Estimates, from a fitted model

# ML-estimated bulk modulus B [GPa]; ML-estimated enthalpy of formation from the elements [eV/atom]; ML-estimated Young's modulus [GPa]; ML-estimated thermal conductivity [W/(m K)]
LiFe₃SeO₄F₇ | 53 -2.08 73 2.15
Hf3Ta2Al6Te13 | 39 -0.67 61 1.25
Fe₂CuS₄ | 90 -0.53 89 3.92
C₇H₂N₁₀ | 19 0.36 33.6 11.8
SrMn₂Bi₂ | 37 -0.38 52 3.30
BiSi₄ | 68 0.10 88 8.2
GeNi2O3 | 140 -1.34 164 16.8
cubic Sr₃In₂Si₃O₁₂ [Ia3̄d, No. 230] | 130 -3.03 181 3.74
orthorhombic DyZnO₃ [Pnma, No. 62] | 160 -2.80 167 3.79
Ca₀.₀₄Mn₀.₉₆O₂ | 180 -1.87 216 12.3
SrMn₀.₉₆Co₀.₀₄Ge | 49 -0.47 74 2.92
Rb₃AlCl₆ | 16 -2.18 18.8 0.56
Al₂GaNb₅ | 170 -0.32 226 14.9
Sb₂Ru₃Au | 170 -0.09 177 12.2
MnH₂ClO₅ | 26 -0.87 39.3 2.12
Ge₀.₂P₀.₈ | 40 -0.05 74 10.5
Sr₂Na₃V₂C₃O₁₃ | 64 -2.35 84 1.96
CePdO₃ | 160 -2.41 156 6.3
Gd₃Lu₉HgS₁₉ | 78 -2.16 86 1.21
Ca₂ZnSb₂ | 43 -0.86 61 1.44
BaDy₂Al₂O₇ | 160 -3.66 233 2.95
Ba2Hf2Tl2V4O19 | 66 -2.64 83 1.90
HfAl₀.₄Au₂.₆ | 170 -0.57 114 14.1
ScHO | 130 -2.46 182 8.9